Surrogate-model predictions

[ML-r²SCAN+rVV10] double perovskite Ca3WO6(010) grown on hexagonal CaP(10-10): work of separation = 2.15 J m⁻²
[ML-r²SCAN+rVV10] cubic MgTe2(110) grown on cubic TiNiSn(110): work of separation = 2.09 J m⁻²
[ML-r²SCAN+rVV10] rhombohedral Y6WO12(11-20) grown on rhombohedral AgScO2(0001): work of separation = 1.66 J m⁻²
[ML-r²SCAN+rVV10] Pm-3n W(100) on Fm-3m ScB12(110): work of separation = 5.25 J m⁻²
[ML-r²SCAN+rVV10] 413 MAX phase AlTi4N3(0001) grown on α-CaF2(110) (remark: this method failed a lab check: work of separation): work of separation = 0.73 J m⁻²
[ML-r²SCAN+rVV10] P63/mmc La(0001) on P63/mmc Li3As(10-10) (remark: this method failed a lab check: work of separation): work of separation = 0.92 J m⁻²
[ML-r²SCAN+rVV10] monoclinic TaS3(10-1) grown on orthorhombic Y4C5(010): work of separation = 1.96 J m⁻²
[ML-r²SCAN+rVV10] P42/mnm MgF2(101) on P21 Te2O5(10-1): work of separation = 1.13 J m⁻²
[ML-r²SCAN+rVV10] NaCl-type TbAs(100) grown on orthorhombic BaB2Se6(001) (remark: this method failed a lab check: work of separation): work of separation = 0.42 J m⁻²
[ML-r²SCAN+rVV10] wurtzite-kesterite Ag2ZnSiS4(010) grown on rhombohedral YI3(0001): work of separation = 0.25 J m⁻²
[ML-r²SCAN+rVV10] Fm-3m Pt(100) on Fm-3m Co2FeAl(111): work of separation = 4.68 J m⁻²
[ML-r²SCAN+rVV10] body-centered cubic W(110) grown on cubic Rb2PtCl6(100) (remark: this method failed a lab check: work of separation): work of separation = 0.48 J m⁻²
[ML-r²SCAN+rVV10] L12 Ni3Si(111) grown on MgCu2-type ScNi2(111): work of separation = 4.51 J m⁻²
[ML-r²SCAN+rVV10] hexagonal WC(10-10) grown on trigonal CaMg2As2(0001) (remark: this method failed a lab check: work of separation): work of separation = 1.33 J m⁻²
[ML-r²SCAN+rVV10] rhombohedral YOF(0001) grown on cubic CdTe(100): work of separation = 0.27 J m⁻²
[ML-r²SCAN+rVV10] Im-3m K(110) on Pmmn Cu3Al(100): work of separation = 1.09 J m⁻²
[ML-r²SCAN+rVV10] cubic TbHg(110) grown on tetragonal Ta5Si3(101): work of separation = 2.86 J m⁻²
[ML-r²SCAN+rVV10] Fm-3m Na2O(110) on P-4m2 HgCdTe2(100) [zincblende (110)]: work of separation = 0.65 J m⁻²
[ML-r²SCAN+rVV10] rhombohedral IrF3(01-12) grown on monoclinic ScTaO4(010): work of separation = 1.68 J m⁻²
[ML-r²SCAN+rVV10] orthorhombic CaH2(100) grown on orthorhombic AlInN2(110) [wurtzite (10-10)]: work of separation = 1.56 J m⁻²
[ML-r²SCAN+rVV10] cubic LaS(100) grown on rhombohedral NaHF2(01-12) (remark: this method failed a lab check: work of separation): work of separation = 0.57 J m⁻²
[ML-r²SCAN+rVV10] rhombohedral InSe(0001) grown on Nowotny–Juza LiZnN(100): work of separation = 0.46 J m⁻²
[ML-r²SCAN+rVV10] Fm-3m TiN(100) on C2/m Ga4GeO8(001) (remark: this method failed a lab check: work of separation): work of separation = 1.69 J m⁻²
[ML-r²SCAN+rVV10] tetragonal Mn2Au(001) grown on orthorhombic SiSe2(010) (remark: this method failed a lab check: work of separation): work of separation = 1.32 J m⁻²
[ML-r²SCAN+rVV10] TiO2-terminated SrTiO3(001)/Ce(001) interface (remark: this method failed a lab check: a work of adhesion's change between two substrates): work of separation = 2.46 J m⁻²
[ML-r²SCAN+rVV10] body-centered cubic Li(110) grown on β-Ta2N(0001): work of separation = 2.92 J m⁻²
[ML-r²SCAN+rVV10] Pm-3m HoRh(100) on P-3m1 ZrSe2(0001) (remark: this method failed a lab check: work of separation): work of separation = 1.89 J m⁻²
[ML-r²SCAN+rVV10] hexagonal Pt2B(10-10) grown on cubic LaPd3(110): work of separation = 3.2 J m⁻²
[ML-r²SCAN+rVV10] face-centered cubic Pd(100) grown on tetragonal Ba2CaWO6(110) (remark: this method failed a lab check: work of separation): work of separation = 1.33 J m⁻²
[ML-r²SCAN+rVV10] monoclinic Nb6C5(11-1) grown on face-centered cubic Pb(111): work of separation = 2.07 J m⁻²
[ML-r²SCAN+rVV10] orthorhombic LaRh(010) grown on cubic YPt3(100): work of separation = 3.76 J m⁻²
[ML-r²SCAN+rVV10] tetragonal Ni2B(110) grown on rosiaite-type PbSb2O6(10-11) (remark: this method failed a lab check: work of separation): work of separation = 2 J m⁻²